1. HoCaC4 in Pmmm, #47, (111) face: ML-RPBE adsorption energy of CH3 by RPBE 0.67 eV
2. PbZr(PO4)2 in C2/m, #12, (31-2) face: ML-r²SCAN adsorption energy of H by r2SCAN 0.80 eV
3. MgAu2In in Fm-3m, #225, (110) face: an ML model of the study of adsorption in HSE06+D4 (starting from r2SCAN's structures) adsorption energy of OH by HSE06+D4 -0.36 eV
4. La2Rh in Pnma, #62, (010) face: an ML model of the study of adsorption in HSE06 (starting from r2SCAN's structures) adsorption energy of CO by HSE06 -1.96 eV
5. YTi3 in P312, #149, (0001) face: ML-RPBE adsorption energy of H by RPBE -0.99 eV
6. Sr3Si2O7 in P21/c, (001) surface: ML-RPBE adsorption energy of O by RPBE 2.61 eV
7. Sr3Mn2In12Pd11 in Amm2, #38, (010) face: an ML model of the study of adsorption in HSE06+D4 (starting from r2SCAN's structures) adsorption energy of S by HSE06+D4 -1.85 eV
8. Nd3Mn3Ga3Ag6S16 in P1, #1, (110) face: ML-RPBE adsorption energy of H by RPBE -0.24 eV
9. GaSi2 in P-3m1, #164, (0001) face: an ML model of the study of adsorption in HSE06 (starting from r2SCAN+rVV10's structures) adsorption energy of O by HSE06 0.14 eV
10. NiCu2B in P4/mmm, #123, (111) face: an ML model of the study of adsorption in HSE06 (starting from r2SCAN's structures) adsorption energy of H by HSE06 -0.57 eV
11. Sm3AgSiS7 in P6_3, #173, (10-10) face: ML-RPBE adsorption energy of H by RPBE 0.97 eV
12. FeAg6Pd17 in Immm, (130) surface: ML-BEEF-vdW, on RPBE's structures adsorption energy of HCOO by BEEF-vdW -0.93 eV
13. SmYSi in P4/nmm, #129, (001) face: ML-r²SCAN adsorption energy of H by r2SCAN -0.51 eV
14. LiZr3Pd2N in P4/mmm, #123, (111) face: an ML model of the study of adsorption in HSE06 (starting from r2SCAN's structures) adsorption energy of S by HSE06 -3.45 eV
15. Sc3NbAl3Ge2 in P-62m, #189, (10-10) face: an ML model of the study of adsorption in HSE06 (starting from r2SCAN's structures) adsorption energy of CH3 by HSE06 -0.07 eV
16. Gd3AlO in P4/mbm, #127, (201) face: an ML model of the study of adsorption in HSE06+D4 (starting from r2SCAN's structures) adsorption energy of S by HSE06+D4 -3.67 eV
17. Ni2PtSn in P4/mmm, #123, (110) face: ML-RPBE adsorption energy of H by RPBE -0.50 eV
18. Ba6Ca14AgO5 in Cmme, #67, (010) face: ML-RPBE adsorption energy of N by RPBE -1.09 eV
19. Sr9Fe4CoSi3Au9 in P-6m2, #187, (10-11) face: ML-RPBE adsorption energy of H by RPBE -0.43 eV
20. Sc4CoTc3 in I4/mmm, (100) surface: an ML model of the study of adsorption in HSE06 (starting from r2SCAN's structures) adsorption energy of NH3 by HSE06 -1.15 eV
21. Dy2Rh3B5 in C2/c, #15, (001) face: ML-r²SCAN adsorption energy of CO by r2SCAN -2.08 eV
22. Zr5Ag3B in P6_3/mcm, #193, (11-22) face: ML-RPBE adsorption energy of O by RPBE -2.97 eV
23. Er2MnSi2 in C2/m, #12, (20-1) face: ML-RPBE adsorption energy of CH3 by RPBE 0.48 eV
24. Hf2Ru3Si in P6_3/mmc, #194, (10-12) face: an ML model of the study of adsorption in HSE06 (starting from r2SCAN's structures) adsorption energy of F by HSE06 -2.13 eV